Estimated by a model fitted to DFT

| Formula | Method | Remark | Work of separation [J/m²] |
|---|---|---|---|
| TiN(100)/ZnSe2(100) stack | ML-r²SCAN+rVV10 | this method failed a lab check: work of separation | 1.09 |
| PdAs2(111)/Sr(10-10) stack | ML-r²SCAN+rVV10 | - | 2.65 |
| TaSb2(001)/NiGe(001) stack | ML-r²SCAN+rVV10 | - | 2.7 |
| TaB2(0001)/WSi2(001) stack | ML-r²SCAN+rVV10 | - | 4.78 |
| Cd(0001) on VN(001) (rock salt structure) | ML-r²SCAN+rVV10 | this method has passed no lab check, and failed one on pairs that react | 0.91 |
| P63/mmc AuSn(0001) on Pnma TiB(001) | ML-r²SCAN+rVV10 | - | 3.1 |
| YNiSb(100)/K2S(111) stack | ML-r²SCAN+rVV10 | - | 0.74 |
| AuZn(100)/hexagonal C(0001) stack | ML-r²SCAN+rVV10 | - | 0.44 |
| NbAs(001)/PtAl(111) stack | ML-r²SCAN+rVV10 | - | 4.19 |
| Ta(110) bonded to MoSi2(110) | ML-r²SCAN+rVV10 | this method has passed no lab check, and failed one on pairs that react | 4.73 |
| Cu2ZnSnS4(100)/InGaP2(001) [zincblende (100)] stack | ML-r²SCAN+rVV10 | - | 1.15 |
| Fe3Al2Si4(010)/Li2S(111) stack | ML-r²SCAN+rVV10 | this method failed a lab check: work of separation | 0.95 |
| P21/m Bi2In4S9(100) on F-43m SiGe(110) | ML-r²SCAN+rVV10 | - | 0.97 |
| tetragonal YSi2(101)/ZnGa2Se4(001) stack | ML-r²SCAN+rVV10 | this method failed a lab check: work of separation | 1.84 |
| I4/mmm HfH2(112) on Pm-3n Mo3Ge(100) | ML-r²SCAN+rVV10 | - | 4.06 |
| PtGe2(101)/VP(10-10) stack | ML-r²SCAN+rVV10 | - | 2.19 |
| P63/mmc Dy(10-10) on I4/mmm Sr2ZnN2(001) | ML-r²SCAN+rVV10 | this method failed a lab check: work of separation | 1.71 |
| ZnAl2O4(110)/CsCl(110) stack | ML-r²SCAN+rVV10 | - | 0.6 |
| Pm(0001)/Nb6C5(11-1) stack | ML-r²SCAN+rVV10 | - | 3.22 |
| KTaO3(110)/KErS2(10-14) stack | ML-r²SCAN+rVV10 | - | 0.75 |
| TaTe2(20-1)/ZrS(001) stack | ML-r²SCAN+rVV10 | - | 0.52 |
| Pa-3 PdSb2(110) on Im-3m Mo(110) | ML-r²SCAN+rVV10 | - | 3.39 |
| P4/mmm MnPd(001) on Fm-3m Co2FeGa(100) | ML-r²SCAN+rVV10 | - | 5.12 |
| Pbam Ti9Se2(010) on Pnma PtGe(011) | ML-r²SCAN+rVV10 | - | 2.11 |
| Ba3Nb2O8(01-12)/Ag2SO4(011) stack | ML-r²SCAN+rVV10 | - | 1.04 |
| TiO(20-1)/Mo2N(001) stack | ML-r²SCAN+rVV10 | - | 4 |
| RuO2(110)/TiTe2(0001) stack | ML-r²SCAN+rVV10 | - | 0.45 |
| Ta2C(0001)/Bi2S3(100) stack | ML-r²SCAN+rVV10 | this method failed a lab check: work of separation | 2.73 |
| Im-3m Nb(100) on Fm-3m NaBr(110) | ML-r²SCAN+rVV10 | this method failed a lab check: work of separation | 0.68 |
| Fm-3m Th(111) on Fm-3m Na2S(110) | ML-r²SCAN+rVV10 | this method failed a lab check: work of separation | 0.79 |
| NiS(11-20)/LaOCl(001) stack | ML-r²SCAN+rVV10 | this method failed a lab check: work of separation | 0.29 |
| P63/mmc Tc(0001) on Pm-3m YB6(110) | ML-r²SCAN+rVV10 | - | 3.74 |